ML-r2SCAN predicts that amorphous Al38Ta39Se23 oxide (remark: a learned potential made the glass) has a predicted band gap E_g including band-tail states of 3.5 eV. ML-HSE06 gives germanium-arsenic-antimony-selenium glass (35 at.% Ge, 3 at.% As, 19 at.% Sb and 43 at.% Se) (remark: a learned potential made the glass) a predicted E_g (without band tails) of 1.6 eV. ML-HSE06 predicts that amorphous Si58Mg23Ta19 oxynitride with 23% N (remark: a learned potential made the glass) has a predicted band gap E_g including band-tail states of 3.9 eV. ML-r2SCAN gives amorphous Si96Y4 oxide (remark: a learned potential made the glass) a predicted band gap E_g including band-tail states of 5.2 eV. ML-r2SCAN+D3 gives germanium-silicon-tellurium-selenium glass (5 at.% Ge, 19 at.% Si, 45 at.% Te and 31 at.% Se) (remark: a learned potential made the glass) a predicted E_g (without band tails) of 1.4 eV. ML-HSE06 predicts that amorphous Si52Al31Y17 oxynitride with 6% N (remark: a learned potential made the glass) has a predicted band gap E_g including band-tail states of 5.1 eV. ML-r2SCAN predicts that Al18.9Si18.5Ti2.8O37.7N22.1 glass (remark: a learned potential made the glass) has a predicted band gap E_g including band-tail states of 2.2 eV. ML-HSE06 gives amorphous As13Se87 (remark: a learned potential made the glass) a predicted E_g (without band tails) of 2.2 eV.